Surrogate-model predictions for materials that may not exist:

At the ML-r²SCAN+rVV10 level, the (11-3) surface of NaMgCl4 (space group C2/c) shows an E_surf of 0.2 J m-2.
At the ML-r²SCAN+D4 level, a (001)-oriented Cl1 La4 O4 Sb1 surface (space group P-1) shows an E_surf of 0.7 J m-2.